Machine-learning estimates, not calculations

ML-estimated HSE run on monoclinic HfO2 (space group P21/c), Ca on Hf's site next to Ca on Hf's site finished: E_b (neutral defects, > 0 is attractive) = 0.58 eV